Surrogate-model predictions

cubic Mg2Sn (110) covered by cubic Ta3Al2C (110) by ML-r2SCAN+rVV10 (remark: this method failed a lab check: work of separation) -> work of separation 2.14 J/m²
hexagonal Hf5Ge3 (10-10) covered by cubic YB6 (110) by ML-r2SCAN+rVV10 -> work of separation 4.71 J/m²
P63/mmc Mg(10-10) on R-3 MgTiO3(01-12) by ML-r2SCAN+rVV10 (remark: this method failed a lab check: work of separation) -> work of separation 1.1 J/m²
cubic MgPd (100) covered by hexagonal Ru (10-10) by ML-r2SCAN+rVV10 -> work of separation 3.59 J/m²
hexagonal MnSb (10-10) covered by hexagonal Pt2Si3 (0001) by ML-r2SCAN+rVV10 -> work of separation 1.81 J/m²
tetragonal Mo2B (001) covered by fcc Cu (110) by ML-r2SCAN+rVV10 -> work of separation 3.85 J/m²
cubic GaSb (110) covered by orthorhombic Nb3B4 (001) by ML-r2SCAN+rVV10 (remark: this method failed a lab check: work of separation) -> work of separation 2.79 J/m²
orthorhombic ZnGeN2 (010) covered by tetragonal MnIr (112) by ML-r2SCAN+rVV10 (remark: this method failed a lab check: work of separation) -> work of separation 2.58 J/m²
rhombohedral TlErS2 (0001) covered by M'-type GdTaO4 (010) by ML-r2SCAN+rVV10 -> work of separation 0.25 J/m²
tetragonal RuIn3 (001) covered by hexagonal Pt2Ge (10-10) by ML-r2SCAN+rVV10 (remark: this method failed a lab check: work of separation) -> work of separation 2.81 J/m²
hexagonal NbN (10-12) covered by TiSi2 (001) [Fddd] by ML-r2SCAN+rVV10 -> work of separation 3.89 J/m²
monoclinic Y2GeO5 (10-1) covered by tetragonal Sr3SiO5 (101) by ML-r2SCAN+rVV10 -> work of separation 1.64 J/m²